Approximate values from a learned model for materials that may not exist (not first-principles results)

crystal & space group & method & remark & result \\
\hline
triclinic Al5AsO10 & P-1, triclinic & ML-G0W0 with spin-orbit coupling & - & predicted band gap 6.97 eV \\
monoclinic CrCuNa3O6 & P2_1/c, monoclinic & ML-r2SCAN, quasi-harmonic to first order & - & average linear CTE at 300 K (r2SCAN) 23.2 10⁻⁶/K \\
ruthenium containing dissolved indium at 900 kelvin & - & ML-DFT-r2SCAN & - & free energy of solute segregation to grain boundaries -0.72 eV \\
amorphous La39Si34Al27 oxide & - & an ML model of a learned potential & - & ρ_mass 4.24 g/cm3 \\
Pd3B/GaN (10-10) & - & ML-DFT-r2SCAN & - & interfacial energy 1.35 J/m² \\
Nb (110)/Ta-ended Ta2N (0001) (ε-Fe2N structure) & - & ML-r2SCAN+rVV10 & this method failed a lab check & work of separation 5.34 J/m² \\
trigonal BaNb2O12Pa2Zn & P31m, trigonal & ML-DFT-r2SCAN & - & static dielectric constant ε0 28.9 \\
Ag (111)/Y2O3 (110) (bixbyite structure) & - & ML-r2SCAN+rVV10 with HSE06 band edges & - & Schottky barrier Φn 2.78 eV \\